# Neural-network predictions for materials that may not exist (not calculations)

Calculations on Hf7ZrSe2S8 (I4mm) with ML-r2SCAN yield an optical reflectivity R at 450 nm of 31.6 %.

With ML-r2SCAN, we obtain for HfGeAu (I4mm) an optical reflectivity R at 450 nm of 51.4 %.